Values estimated by a neural network for materials that may not exist.

ML-r2SCAN+U predicts that Ni5Nd8Co4O21 (I4/m) has a CBM effective mass of 2.19 m0.
ML-r2SCAN meta-GGA gives Pb5Be(SO3)4Cl4 (C2/c) a CBM effective mass of 1.47 m0.
ML-r2SCAN+rVV10 gives KMg4SbAsP (Pmmn) a CBM effective mass of 0.36 m0.
ML-r2SCAN meta-GGA gives SrCaGe2N4 (I-4) a CBM effective mass of 0.31 m0.
ML-r2SCAN+rVV10 predicts that Ba3S2Se (P-3m1) has a CBM effective mass of 0.44 m0.
ML-r2SCAN meta-GGA gives CsBF4 (Pnma) a CBM effective mass of 0.56 m0.
ML-r2SCAN+U predicts that Y3Fe4GaO12 (I-42d) has a CBM effective mass of 11.5 m0.
ML-r2SCAN+U gives NpNbO4 (C2/c) a CBM effective mass of 2.22 m0.
ML-r2SCAN meta-GGA gives Ca5V3In2Sb2IO20 (C2) a CBM effective mass of 5.9 m0.
ML-r2SCAN+rVV10 gives Ba2SiSe2O2 (Fmmm) a CBM effective mass of 0.58 m0.
ML-r2SCAN meta-GGA predicts that Li2Zr2AgRh3O10 (P2/m) has a CBM effective mass of 1.30 m0.
ML-r2SCAN+rVV10 gives Ba3Ta2S8 (R-3m) a CBM effective mass of 1.09 m0.